tetragonal MoRu40Si39 [P4/mbm]; ML-r2SCAN; T_lum (film thickness 10 nm): 26.1 %
orthorhombic RbPt2F5 [Imma]; ML-r2SCAN and HSE06; electronic contribution to the polarizability: 12.8 Å³ per formula unit
RbSr3Cl7 [C2/m]; ML-r2SCAN+rVV10; density ρ: 2.84 g/cm^3
LaCr3 [P-4m2]; ML-r2SCAN (remark: probably metallic, and in good metals electrons carry most of the heat); minimum lattice contribution to the thermal conductivity: 0.592 W m⁻¹ K⁻¹
Ga2In2Al [P4/mbm]; ML-r2SCAN; density of states at the Fermi level: 0.409 per eV per atom
tetragonal TaCr6Te2 [I4mm]; ML-r2SCAN; smallest intraband plasma frequency: 0.75 eV
Ag2GaInSe4 [I-4], Ca on Ga's site, in the growth that favours it most; ML-r2SCAN with HSE06 band edges (remark: further charges may be stable); ΔE_f(q = -1) with the Fermi energy at the VBM: 1.75 eV
rhombohedral Hf3TcZn4O12 [R3m]; ML-HSE06, of the electrons alone, at long wavelengths; birefringence: 0.043